ML-r2SCAN gives NiCo<sub>3</sub>N<sub>2</sub> in P1 a B/G of 2.42.
ML-r2SCAN predicts that Pd6In2Al in P-62m has a B/G of 3.98.
ML-r2SCAN gives CuMn<sub>3</sub>O<sub>8</sub> in R-3 a B/G of 1.83.
ML-r2SCAN+rVV10 gives BaAgGaSnSe<sub>4</sub> in C2 a B/G of 2.46.
ML-r2SCAN predicts that LaLuSi<sub>3</sub>Ni<sub>3</sub>Pd<sub>4</sub> in P4/mmm has a B/G of 2.65.
ML-r2SCAN predicts that ScZnGaSn in Pmmm has a B/G of 2.31.
ML-r2SCAN+rVV10 predicts that Rb<sub>2</sub>TeH<sub>8</sub>C<sub>3</sub>Cl<sub>2</sub>O<sub>2</sub> in P1 has a B/G of 2.23.
ML-r2SCAN predicts that MgTi4Se8 in C2/m has a B/G of 1.46.